Estimates for ideal, clean interfaces

Task: estimate the ML-predicted r2SCAN+rVV10 result for hexagonal Pm(0001) covered by cubic yttrium dihydride (111).
Answer: work of separation W_sep 1.81 J/m²

Task: estimate the ML-predicted r2SCAN+rVV10 result for cubic rhodium(100) covered by tetragonal Ta3B2(110).
Answer: work of separation W_sep 6.3 J/m²

Q: What does ML-predicted r2SCAN+rVV10 give for cubic sodium chloride (110) covered by cubic cadmium fluoride (110)?
A: The work of separation W_sep is 1.03 J/m².

Q: What does ML-predicted r2SCAN+rVV10 give for cubic tantalum(111) covered by trigonal tantalum hemicarbide (01-11)?
A: The work of separation W_sep is 4.12 J/m².